Estimated by a model fitted to DFT

{"formula": "hexagonal GaN", "case": "nearest-neighbour pair of one Be atom in an interstitial position and the Se-on-N substitution", "xc": "ML-HSE06", "neutral-state association energy [eV]": -0.3}
{"formula": "diamond", "case": "complex of Ge on the C site and the C vacancy", "xc": "ML-estimated HSE06", "binding energy (positive if they attract) (Ge_C(0) + v_C(0) → Ge_C–v_C(0)) [eV]": 6.32}
{"formula": "bulk 2H-WSe2", "case": "Fe_W-Cu_i pair", "xc": "estimated HSE06", "energy lowering upon pairing, Fe_W(0) + Cu_i(+1) → Fe_W–Cu_i(+1) [eV]": 0.16}
{"formula": "fluorite CaF2", "case": "Mg on Ca's site next to N on F's site", "xc": "ML-HSE06", "complex binding energy, Mg_Ca(0) + N_F(+1) → Mg_Ca–N_F(+1) [eV]": 0.61}
{"formula": "zinc-blende GaSb", "case": "Ti_Ga-Na_i complex", "xc": "ML-estimated HSE06", "binding energy of the complex formed via Ti_Ga(+1) + Na_i(+1) → Ti_Ga–Na_i(+2) [eV]": -0.19}
{"formula": "HfZrO4", "sg": "Pc", "case": "I on O's site next to Sb on Hf's site, an ordered alloy", "xc": "surrogate HSE06", "binding energy of the complex formed via I_O(+1) + Sb_Hf(+1) → I_O–Sb_Hf(+2) [eV]": 0.21}
{"formula": "monoclinic ZrO2", "sg": "P21/c", "case": "Ga on Zr's site next to interstitial Cr", "xc": "ML-predicted HSE06", "complex binding energy, Ga_Zr(-1) + Cr_i(+3) → Ga_Zr–Cr_i(+2) [eV]": 1.5}
{"formula": "cubic Y2O3", "case": "Al atom occupying an Y site next to Nb replacing an Y atom", "xc": "estimated HSE06", "binding energy of the complex formed via Al_Y(0) + Nb_Y(+1) → Al_Y–Nb_Y(+1) [eV]": 0.36}
{"formula": "alpha-quartz SiO2", "sg": "P3221", "case": "one Na atom in an interstitial position in the first coordination shell of one Re atom in place of a host Si atom", "xc": "ML-estimated HSE06", "charge-conserving binding energy for Re_Si(0) + Na_i(+1) → Re_Si–Na_i(+1) [eV]": 0.33}
{"formula": "polar orthorhombic HfO2", "case": "Be-on-Hf substitution with substitutional W on the Hf site as its nearest neighbour", "xc": "surrogate HSE06", "binding energy (positive if they attract) (Be_Hf(-2) + W_Hf(-3) → Be_Hf–W_Hf(-5)) [eV]": -0.53}
{"formula": "wurtzite AlN", "case": "substitutional Br on the N sublattice beside Ag substituting for Al", "xc": "ML-estimated HSE06", "binding energy associated with Ag_Al(0) + Br_N(+2) → Ag_Al–Br_N(+2) [eV]": 0.94}
{"formula": "wurtzite zinc oxide", "sg": "#186", "case": "defect pair of vanadium at an interstitial site and a S dopant on an O site", "xc": "ML-estimated HSE06 hybrid DFT", "E_bind for (S_O-vanadium_i) (q = +1) formed from S_O (q = 0) + vanadium_i (q = +1) (positive = bound) [eV]": 0.1}
{"formula": "4H-SiC", "sg": "P63mc", "case": "iron atom at an interstitial site beside carbon replacing a silicon atom", "xc": "estimated HSE06", "Fermi-level-dependent binding energy at the conduction band's bottom [eV]": 0.91}
{"formula": "quartz-type GeO2", "case": "O on Ge's site next to W on Ge's site", "xc": "surrogate HSE06", "energy lowering upon pairing, O_Ge(-2) + W_Ge(0) → O_Ge–W_Ge(-2) [eV]": 1.49}
{"formula": "β-Ga2O3", "sg": "C2/m", "case": "Hf_Ga-Mo_Ga pair", "xc": "ML-HSE06", "fixed-charge binding energy (q = +3) [eV]": -0.69}
{"formula": "A-type La2O3", "case": "1NN complex of a single O vacancy with W at a site normally held by La", "xc": "ML-predicted HSE06", "binding energy (positive if they attract) (W_La(+3) + v_O(+2) → W_La–v_O(+5)) [eV]": -0.17}
{"formula": "SiGe, ordered as zinc blende (the real alloy is random)", "case": "Pt replacing a Si atom beside B in place of one Ge atom", "xc": "ML-predicted HSE06", "stabilization energy of the pair in B_Ge(-1) + Pt_Si(-1) → B_Ge–Pt_Si(-2) [eV]": -0.29}
{"formula": "zinc-blende AlAs", "sg": "F-43m", "case": "Mo substituting for Al paired with an extra, interstitial Fe atom", "xc": "surrogate HSE06", "binding energy (positive if they attract) (between neutral defects) [eV]": 0.52}
{"formula": "InGaZnO4", "sg": "P2/m", "case": "substitutional Sn on the In site adjacent to a single K atom replacing Ga, an ordered alloy", "xc": "estimated HSE06", "complex binding energy, K_Ga(-2) + Sn_In(+1) → K_Ga–Sn_In(-1) [eV]": 0.67}
{"formula": "anatase TiO2", "sg": "I41/amd", "case": "first-neighbour pair formed by the Cr_i defect and Cl at a site normally held by O", "xc": "surrogate HSE06", "pair binding energy at total charge +3 [eV]": -0.22}
{"formula": "zinc-blende GaAs", "case": "Si on the Ga site paired with a C atom at an interstitial site", "xc": "surrogate HSE06", "binding energy (attraction positive) for Si_Ga(+1) + C_i(-1) → Si_Ga–C_i(0) [eV]": 0.87}
{"formula": "hexagonal BN", "case": "Br on N's site next to Mg on B's site", "xc": "ML-estimated HSE06", "pair binding energy at total charge +2 [eV]": 1.99}
{"formula": "silicon", "case": "Au on the Si site next to a Cu interstitial", "xc": "ML-estimated HSE06", "binding energy (positive if they attract) (Fermi level at the conduction band's bottom) [eV]": 1.16}
{"formula": "rhombohedral LaAlO3", "case": "F on O's site next to interstitial Li", "xc": "ML-HSE06", "binding energy in the neutral charge state [eV]": -0.07}